1L-PbI2 on a TaC(100) electrode / ML-r²SCAN+rVV10 with HSE06 band edges (remark: this method failed a lab check) / n-type barrier height -0.5 eV
1L-ZrS3 on a Ca2N electrode / ML-r²SCAN+rVV10 with HSE06 band edges (remark: this method failed a lab check) / n-type barrier height 0.2 eV